Estimates for ideal, clean interfaces

At the ML-r²SCAN+rVV10 level, a tetragonal NbAs(001)/hexagonal YB2(11-20) junction shows a work of separation of 3.37 J/m². According to ML-r²SCAN+rVV10, a hexagonal Ti2AlN(0001)/tetragonal Y2BiO2(103) junction has a work of separation of 2.69 J/m².